| crystal | space group | theory | resistivity ρ at 300 K [uOhm cm] |
|---|---|---|---|
| Ca8La8MgAg7 | #143 | ML-r2SCAN | 166 |
| Ti2O | #58 | ML-PBEsol | 33.8 |
| LuSnSe | #129 | ML-r2SCAN | 26.2 |
| SrRhSn2 | #63 | ML-r2SCAN | 24.1 |
| NaC8 | #191 | ML-r2SCAN | 5.9 |
| IrAl7 | #123 | ML-r2SCAN | 13.3 |
| Co3Be2B | Cmmm | ML-r2SCAN | 9.4 |
| Cu4Si12Ge4Pd3Pt9 | C2/m | ML-r2SCAN | 31.9 |
| HfTi3Co32 | P63/mmc | ML-PBEsol | 35.0 |
| GaAu6Fe2 | #123 | ML-r2SCAN | 19.4 |
| ordered Ti0.5Zr0.5Te | #166 | ML-r2SCAN | 88 |
| Tb2Au2Ga | #127 | ML-r2SCAN | 55 |